Machine-learning estimates, not calculations

- AuSn(10-10)/PdHg(110) interface: surrogate r2SCAN+rVV10 work of separation 1.5 J m-2
- Lu(0001)/Nb6C5(11-1) interface: surrogate r2SCAN+rVV10 work of separation 4 J m-2
- CuTe(001)/TiIr3(111) interface: surrogate r2SCAN+rVV10 work of separation 1.7 J m-2
- Ta(110) on MoSi2(110) (molybdenum disilicide structure): surrogate r2SCAN+rVV10 (remark: this method has passed no lab check, and failed one on pairs that react) work of separation 4.7 J m-2